Estimates for ideal, clean interfaces

{"compound": "face-centered cubic Ag(111) with a trigonal SiTe2(0001) overlayer", "method": "surrogate r²SCAN+rVV10", "work of separation [J/m²]": 1.19}
{"compound": "trigonal La2O3(01-11) with a tetragonal Y2BiO2(103) overlayer", "method": "surrogate r²SCAN+rVV10", "remark": "this method failed a lab check: work of separation", "work of separation [J/m²]": 1.12}
{"compound": "tetragonal Ga2Te5(121) with a δ-UO3(100) overlayer", "method": "surrogate r²SCAN+rVV10", "work of separation [J/m²]": 0.58}
{"compound": "trigonal V6C5(0001) with a CsCl-type TmTl(111) overlayer", "method": "surrogate r²SCAN+rVV10", "work of separation [J/m²]": 3.37}
{"compound": "monoclinic HfZrO4(10-2) [ferroelectric hafnia (210)] with a hexagonal WC(11-20) overlayer", "method": "surrogate r²SCAN+rVV10", "remark": "this method failed a lab check: work of separation", "work of separation [J/m²]": 2.41}
{"compound": "tetragonal BaTe2(100) with a rhombohedral Bi(01-12) overlayer", "method": "surrogate r²SCAN+rVV10", "remark": "this method failed a lab check: work of separation", "work of separation [J/m²]": 0.48}
{"compound": "cubic MgAl2O4(100) with an α-Pt2Si(100) overlayer", "method": "surrogate r²SCAN+rVV10", "remark": "this method failed a lab check: work of separation", "work of separation [J/m²]": 1.5}
{"compound": "δ-UO3(110) with a monoclinic Lu2WO6(001) overlayer", "method": "surrogate r²SCAN+rVV10", "work of separation [J/m²]": 1.68}
{"compound": "fcc Co(111) with a rhombohedral Ti5Al2C3(0001) overlayer", "method": "surrogate r²SCAN+rVV10", "work of separation [J/m²]": 5.04}
{"compound": "I-42d AgInS2(101) on P-3m1 CaZn2P2(0001)", "method": "surrogate r²SCAN+rVV10", "work of separation [J/m²]": 0.68}
{"compound": "orthorhombic Y3TaO7(100) with a cubic Cu3Au(110) overlayer", "method": "surrogate r²SCAN+rVV10", "remark": "this method failed a lab check: work of separation", "work of separation [J/m²]": 1.24}
{"compound": "hexagonal Cr2AlC(10-10) with a cubic Nb3Ge(110) overlayer", "method": "surrogate r²SCAN+rVV10", "work of separation [J/m²]": 3.67}
{"compound": "cubic CoSi(110) with an antifluorite Rh2P(110) overlayer", "method": "surrogate r²SCAN+rVV10", "work of separation [J/m²]": 2.95}
{"compound": "P6/mmm YCo5(0001) on R-3c Al2O3(0001)", "method": "surrogate r²SCAN+rVV10", "remark": "this method failed a lab check: work of separation", "work of separation [J/m²]": 2.19}
{"compound": "rhombohedral Bi2GeTe4(0001) with a monoclinic Ga2O3(100) overlayer", "method": "surrogate r²SCAN+rVV10", "work of separation [J/m²]": 0.3}
{"compound": "fcc Pd(111) with a cubic TiIr3(111) overlayer", "method": "surrogate r²SCAN+rVV10", "work of separation [J/m²]": 4.97}